Machine-learning estimates, not calculations

film of Mo (111) [Im-3m] on Tb2O2Te (103) [I4/mmm] by estimated r2SCAN+rVV10 (remark: this method failed a lab check: work of separation) => work per unit area to separate the interface into two free surfaces 1.91 J/m^2
film of BaCu2O2 (100) [I41/amd] on CaNb2O4 (010) [Pbcm] by estimated r2SCAN+rVV10 => work per unit area to separate the interface into two free surfaces 1.22 J/m^2
film of C (0001) [P63/mmc] on Sr3P2O8 (0001) [R-3m] by estimated r2SCAN+rVV10 (remark: this method failed a lab check: work of separation) => work per unit area to separate the interface into two free surfaces 0.36 J/m^2
film of MgCu2 (111) [Fd-3m] on SrTl (111) [Pm-3m] by estimated r2SCAN+rVV10 => work per unit area to separate the interface into two free surfaces 1.86 J/m^2
film of ZrSi (001) [Cmcm] on CoPt (001) [P4/mmm] by estimated r2SCAN+rVV10 => work per unit area to separate the interface into two free surfaces 4.29 J/m^2
P63/mmc Hf(0001) on P4/nmm SrTiN2(001) by estimated r2SCAN+rVV10 (remark: this method failed a lab check: work of separation) => work per unit area to separate the interface into two free surfaces 1.61 J/m^2
film of Ba3SnO (100) [Pm-3m] on SrHg (110) [Pm-3m] by estimated r2SCAN+rVV10 => work per unit area to separate the interface into two free surfaces 1.13 J/m^2
film of W (111) [Im-3m] on Cu3Ge (100) [Pmmn] by estimated r2SCAN+rVV10 => work per unit area to separate the interface into two free surfaces 3.59 J/m^2
film of AgTaF6 (001) [P42/mcm] on BaAgSb (10-10) [P63/mmc] by estimated r2SCAN+rVV10 => work per unit area to separate the interface into two free surfaces 1.31 J/m^2
Fm-3m Pd(100) on Fm-3m KI(110) by estimated r2SCAN+rVV10 (remark: this method failed a lab check: work of separation) => work per unit area to separate the interface into two free surfaces 0.83 J/m^2
film of Co2AlSi2 (11-20) [P-3m1] on Y2C3 (110) [I-43d] by estimated r2SCAN+rVV10 => work per unit area to separate the interface into two free surfaces 2.44 J/m^2
film of Ti3Al (10-10) [P63/mmc] on Pd (110) [Fm-3m] by estimated r2SCAN+rVV10 => work per unit area to separate the interface into two free surfaces 5.1 J/m^2